formula & functional & potential step due to the interface dipole [eV] \\
\hline
Cs2PtC2(10-10) (P-3m1) on a CaF2(110) (Fm-3m) substrate & ML-r2SCAN+rVV10 & -0.8 \\